Learned estimates of DFT results for possibly hypothetical materials (not first-principles results).

According to ML-r2SCAN, HfRuP (Pmn21) has a ρ(300 K) of 156 uOhm cm. According to ML-r2SCAN, largely disordered NiZr/amorphous Al2O3, interfacial oxygen 2 nm⁻² (remark: a learned potential made the glass) has an unrelaxed interfacial separation energy per unit area of 3.59 J m⁻². According to ML-HSE06, double perovskite Sr2ErTaO6 has a high-frequency relative permittivity of 3.86. At the ML-r²SCAN+rVV10 level, As2 Ba4 O1 (Cmce, no. 64) shows a hole effective mass m_p* of 0.70 m_0.